Estimates, from a fitted model

entry: MoS<sub>0.26</sub>Te<sub>1.74</sub> | ML-estimated band gap | 0.06 eV
Take the ML-estimated energy gap of Ba<sub>2</sub>LuTaO<sub>6</sub> to be 4.56 eV.
KEuO<sub>0.1</sub>S<sub>1.9</sub> has an ML-estimated band-gap energy of approximately 1.75 eV.
MnNO<sub>2</sub> — ML-estimated ΔH_f: -0.96 eV/atom
Answer: the room-temperature ML-estimated band gap of RbBaF3 is 9.3 eV.
We note that Na<sub>4</sub>AlGa<sub>3</sub>O<sub>8</sub> has an ML-estimated static dielectric constant of 9.8.
Assume the ML-estimated Vickers hardness of Cd<sub>3</sub>S<sub>2</sub>Cl<sub>2</sub> is 1.64 GPa.
The ML-estimated bulk modulus of K2GeTe3 at room temperature is 16.0 GPa.